Estimates from a network trained on simulations for possibly hypothetical materials (not simulated directly).

- Gd₂(CN₂)NI [Cmmm]: ML-r2SCAN shifted to the HSE06 gap nc(589 nm) 2.41
- Y₅In₂Mg [I4/mmm]: ML-DFT-r2SCAN ΘD 259 K
- PdFe₃Sn [Cm]: ML-DFT-r2SCAN imaginary part of the relative permittivity at 633 nm 19.0
- Ti₄BeAl [C2/m]: ML-DFT-r2SCAN imaginary part of the relative permittivity at 633 nm 24.7
- RbCePtH₆ [F4̄3m]: ML-r2SCAN shifted to the HSE06 gap refractive index at a wavelength of 589 nm 2.18
- NaMnGaTe3 [Cm], F on Te's site, in the growth that favours it most: ML-r2SCAN+rVV10 with HSE06 band edges (remark: further charges may be stable) formation energy at the VBM for charge state -1 2.57 eV
- Ta₂Pt₂AuAs [I4̄2d], T/K = 300: ML-DFT-r2SCAN c-axis lattice thermal conductivity 10.2 W m-1 K-1
- HfZrTeSeS₂ [P6̄m2]: ML-r2SCAN+rVV10 and r2SCAN hole polaron coupling constant (Froehlich alpha) 0.76
- CsLiOs2O8 [C2/m], (510) surface: ML-DFT-r2SCAN estimated Eg,surf 0.26 eV
- Ag₂Zn₆Al [C2/c], (201̄) face: ML-DFT-r2SCAN scalar surface stress ½ Tr f (positive if tensile) 1.55 N/m
- Fe₅Li₃ [Immm]: ML-DFT-r2SCAN width of the hyperbolic frequency range 0.000 eV
- Hf₂RuPdBi₂ [I4̄2d], H at an interstitial site: ML-DFT-HSE06 (remark: further charges may be stable) E_CBM - E(0/+1) 0.00 eV
- Tl2AlYS4 [P2/m]: ML-r2SCAN + spin-orbit coupling Eg (r2SCAN+SOC) 0.93 eV
- Ti2W3Al4 [P21/c]: ML-DFT-r2SCAN width of the hyperbolic frequency range 0.000 eV
- Ga₂PoSe₂ [I4₁md], T/K = 300: ML-r2SCAN+rVV10 heat-capacity-weighted mean anharmonic linewidth relative to frequency (%) 1.38
- La₂CuZn₃ [Pmm2]: ML-DFT-r2SCAN localized surface plasmon resonance quality factor −ε1/ε2 at 633 nm 0.81
- CaMgAl17 [R3m]: ML-DFT-r2SCAN DOS(EF) 0.404 per eV per atom
- Ca₅Sb₂O₂ [Ima2]: ML-r2SCAN+rVV10 density of states effective mass of holes 0.80 m_e
- La₄NbN₅ [I4]: ML-DFT-r2SCAN Re(ε) at 633 nm 3.9
- V₅Cu₄Si₄ [I4/m]: ML-DFT-r2SCAN elastic constant C44 126.1 GPa
- HfS₂ [R3̄m], Pd incorporated on the Hf sublattice, in the growth limit that most favours this defect: ML-r2SCAN+rVV10 with HSE06 band edges (remark: further charges may be stable) formation energy at the VBM for charge state +1 1.58 eV
- Pb₃FeCr₈S₁₆ [R3m]: ML-DFT-r2SCAN electron mass parallel to the c-axis 4.8 m_e
- La3Cu3Bi2S4 [P-3m1]: ML-r2SCAN+rVV10 largest atomic magnetic moment 0.151 μB
- Sr₄Ta₃Ga₂ [C2/m]: ML-DFT-r2SCAN CIE L* 75.4